# Learned estimates of DFT results for possibly hypothetical materials

Formula & Functional & Remark & Separation work [J/m^2] \\
\hline
V$_3$Ge(100)/VRh$_3$(111) interface & ML-r2SCAN+rVV10 & this method failed a lab check & 4.98 \\
Fm-3m RbCl(110) on Ama2 Sr2GeSe4(100), fit 4 & ML-r2SCAN+rVV10 & this method failed a lab check & 0.45 \\
CoSi$_2$(111)/cubic C(100) interface & ML-r2SCAN+rVV10 & this method failed a lab check & 4.27 \\
P63/mmc Tm(0001) on Cmce Bi2TeO6(010) & ML-r2SCAN+rVV10 & this method failed a lab check & 5.94 \\
tetragonal HfO$_2$(001)/BaBr$_2$(001) interface, coincidence cell 2 & ML-r2SCAN+rVV10 & this method failed a lab check & 0.54 \\
6H SiC(0001)B/Hf$_3$AlN(021) interface & ML-r2SCAN+rVV10 & this method failed a lab check & 5.05 \\
P21 HfZrO4(001) [ferroelectric hafnia (100)] on Fm-3m SrTe(100) & ML-r2SCAN+rVV10 & this method failed a lab check & 0.76 \\
Tm(10$\bar{1}$0)/TiSi(110) interface & ML-r2SCAN+rVV10 & this method failed a lab check & 2.84 \\
InS(010)/SrCN$_2$(11$\bar{2}$0) interface & ML-r2SCAN+rVV10 & this method failed a lab check & 0.75 \\
Fe(111)/Lu$_2$O$_3$(110) interface & ML-r2SCAN+rVV10 & this method failed a lab check & 1.95 \\
F-43m CdS(110) on P3121 BaZnO2(01-12) & ML-r2SCAN+rVV10 & this method failed a lab check & 1.13 \\
Ir$_3$Si(001)/AgLaOS(001) interface & ML-r2SCAN+rVV10 & this method failed a lab check & 2.31 \\
trigonal Si$_3$N$_4$(10$\bar{1}$0)/LaScO$_3$(100) interface, coincidence cell 2 & ML-r2SCAN+rVV10 & this method failed a lab check & 3.33 \\
P63/mmc Ti3Al(10-10) on P-6m2 ZrTe(11-20), fit 3 & ML-r2SCAN+rVV10 & this method failed a lab check & 2.69 \\
As(0001)/LiTaO$_3$(11$\bar{2}$0) interface & ML-r2SCAN+rVV10 & this method failed a lab check & 0.33 \\
ZrGe$_2$(010)/Au(110) interface, coincidence cell 3 & ML-r2SCAN+rVV10 & this method failed a lab check & 2.65 \\